Rough figures, taken from calculations and perturbed at random

approximate HSE06 gives W on Hf's site next to a vacancy of Hf in monoclinic HfO2 (remark: W_Hf–v_Hf can rearrange into a lower defect; v_Hf(-4) may not be converged) a binding energy of the complex formed via W_Hf(+2) + v_Hf(-4) → W_Hf–v_Hf(-2) of 2.3 eV.